Machine-learning estimates, not calculations

germanium, single Cl interstitial directly beside interstitial Cl | ML-HSE06 | equilibrium binding energy at the conduction band's bottom 1.04 eV
monoclinic HfO2, Ca substituting for Hf next to interstitial N | ML-HSE06 (remark: shallow levels aren't counted) | 0/-1 transition level relative to the CBM (downward) 3.19 eV
θ-Al2O3, vacancy of O next to interstitial Li | surrogate HSE06 | binding energy (positive if they attract) (v_O(0) + Li_i(-1) → v_O–Li_i(-1)) 1.33 eV
hexagonal BN, Li on B's site next to Sc on B's site | ML-estimated HSE06 (remark: shallow levels aren't counted) | -1/-2 level relative to the VBM 2.98 eV
wurtzite GaN (space group P63mc), extra, interstitial O atom beside a Cl_i interstitial | ML-predicted HSE06 | equilibrium binding energy at the valence band's top 0.56 eV
4H-SiC, -2 state of Hf(C) diffusing via V(C) | ML-estimated r2SCAN | kinetic barrier to long-range diffusion 4.72 eV
HfZrO4 (space group Pc), K in place of one Zr atom next to Se on the O site, an ordered alloy | estimated HSE06 (remark: shallow levels aren't counted) | transition level above valence band (+1/-1) 2.11 eV
rock-salt MgO, Hf on Mg's site next to interstitial Cr | ML-HSE06 | fixed-charge binding energy (q = +5) -2.25 eV
2H-AlN, Y on Al's site next to interstitial O | ML-estimated HSE06 | binding energy (positive if they attract) (between neutral defects) 0.57 eV
monoclinic ZrO2 (space group P21/c), Ta-on-Zr substitution directly beside one N atom in an interstitial position | ML-estimated HSE06 | binding energy (positive if they attract) (Ta_Zr(+1) + N_i(+1) → Ta_Zr–N_i(+2)) -0.09 eV
zinc-blende GaP (space group F-43m), S_P-V_P complex | estimated HSE06 (remark: shallow levels aren't counted) | ε(0/-1) referenced to the valence band edge 1.73 eV
ZnSe, Pt interstitial with charge 0, zinc-blende | surrogate r2SCAN | long-range migration barrier 0.67 eV
2H-WSe2 (space group P63/mmc), extra, interstitial Se atom beside a Sn_W substitution | estimated HSE06 (remark: shallow levels aren't counted) | position of the 0/-1 level above the VBM 0.33 eV
cubic CaF2, complex of a copper atom occupying a calcium site and a Be_i interstitial | ML-HSE06 | equilibrium binding energy at mid-gap 2.09 eV
rutile SnO2, single Na atom replacing Sn paired with P on the O sublattice at nearest-neighbour distance | ML-predicted HSE06 | binding energy for all-neutral constituents 5.92 eV
silicon, interstitial H directly beside Cr at an interstitial site | ML-predicted HSE06 | binding energy (positive if they attract) (between neutral defects) 2.1 eV